Estimated by a model fitted to DFT

When an empty Al lattice site with C substituting for O as its nearest neighbour in α-Al2O3 is calculated with surrogate HSE06 (remark: shallow levels aren't counted), the thermodynamic -3/-4 level above the valence band is 5.44 eV.

When the B_Zr-La_Zr complex in HfZrO4 (space group Pc) (an ordered alloy) is calculated with ML-predicted HSE06 (remark: shallow levels aren't counted), the ε(+1/0) above the valence band maximum is 0.71 eV.